Estimates for ideal, clean interfaces

hexagonal YbSi2(11-20) on top of orthorhombic PtSi(100) by estimated r2SCAN+rVV10 => work of interfacial separation 2.4 J m⁻²